compound  method  Φ_Bn [eV]
Zn(0001)/anatase-type TiO₂(001) interface  ML-r2SCAN+rVV10 with HSE06 band edges  0.09
Fe(110)/BaWO₄(101) interface  ML-r2SCAN+rVV10 with HSE06 band edges  1.80
AgMg(110)/corundum-type In₂O₃(0001) interface  ML-r2SCAN+rVV10 with HSE06 band edges  -0.57
CuAu(101)/β-gallia-type Ga₂O₃(100) interface  ML-r2SCAN+rVV10 with HSE06 band edges  0.76
Ni(111)/MgO(001) interface  ML-r2SCAN+rVV10 with HSE06 band edges  3.54
Al(001)/Y₂SiO₅(001) interface  ML-r2SCAN+rVV10 with HSE06 band edges  2.47
Ga(010)/MgF₂(101) interface  ML-r2SCAN+rVV10 with HSE06 band edges  3.36
Pt(001)/MoO₃(100) interface  ML-r2SCAN+rVV10 with HSE06 band edges  0.39